# Values estimated by a neural network

Crystal & Space group & Functional & Result \\
\hline
Ca2Ni3AlGe4 (calcium nickel aluminum germanide) & P-4m2, No. 115 & ML-r2SCAN & lowest unscreened intraband plasma energy over electric-field directions 3.72 eV \\
Pd6Pt5Sb (palladium platinum antimonide) & Cmmm, No. 65 & ML-r2SCAN & small-sphere absorption in water over the 700–1350 nm range 2.89 μm²/μm³ \\